Properties predicted by machine learning for real and hypothetical materials (not first-principles results):

| Formula | Space group | Method | Result |
|---|---|---|---|
| R-3m Sr2NI(10-14) on P63/mmc K3P(0001) | - | ML-r2SCAN+rVV10 with HSE06 band edges | ΔEv (Sr₂NI relative to K₃P) -1.04 eV |
| YPd₃–BP(001) interface | - | ML-r2SCAN meta-GGA | interfacial energy σ 0.73 J/m^2 |
| Sc4N2Se2S | C2/m | ML-r2SCAN meta-GGA | electronic part of the relative permittivity (εel) 7.58 |
| In₅AgCd₄ | P4/mmm | ML-r2SCAN meta-GGA | free-carrier plasma frequency 8.52 eV |